Approximate values from a learned model for materials that may not exist.

[ML-HSE06 + SOC] InP/Al0.4375Ga0.5625As on GaSb(001) (remark: this method failed a lab check): electron barrier from the first layer into the second layer = 0.2 eV
[ML-HSE06 + SOC] indium phosphide/ZnxMg1−xSe (x = 0.1875) on In0.625Al0.375As(001) (remark: this method failed a lab check): electron barrier from the first layer into the second layer = 0.7 eV
[ML-HSE06 + SOC] InxGa1−xAs (x = 0.25)/Zn0.875Mg0.125Se0.625Te0.375 on GaAs(001) (remark: this method failed a lab check): electron barrier from the first layer into the second layer = 0.6 eV
[ML-HSE06 + SOC] GaAs1−xSbx (x = 0.875)/InxGa1−xAs (x = 0.4375) on AlP0.4375Sb0.5625(001) (remark: this method failed a lab check): electron barrier from the first layer into the second layer = -0.7 eV